A fitted model's guesses for real and hypothetical materials (not first-principles results)

| crystal | symmetry | system | method | result |
|---|---|---|---|---|
| orthorhombic Cu1 Na2 Te4 V1 | Fddd, #70 | neutral Cu vacancy | ML-r2SCAN+rVV10 | vacancy-induced Δμ_tot 0.001 μB |
| TlSrIO6 | P312 | - | ML-r²SCAN | estimated direct band gap with SOC 2.32 eV |
| triclinic In1 La2 Ru2 | P1, #1 | - | ML-r²SCAN | mean acoustic wave velocity 1.94 km/s |
| hexagonal Ba5 In10 Pb9 Si3 | P63/mcm, #193 | - | ML-r²SCAN | ε″ (interband, 2 eV) 25.3 |
| MgB2 | P6/mmm | - | ML-r²SCAN | F_vib(100 K) 89.6 meV/atom |
| monoclinic Hf2 Se6 Ti1 | C2/m, #12 | - | ML-r2SCAN+rVV10 shifted to the HSE06 gap | 589 nm refractive index 3.85 |
| tetragonal Eu4 Ga2 N1 | I41/amd, #141 | - | ML-r²SCAN | ε″ (interband, 1 eV) 20.5 |
| triclinic Cl2 F4 Hg1 N1 S3 | P-1, #2 | - | ML-r2SCAN+SOC | conduction-band spin splitting 0.0 meV |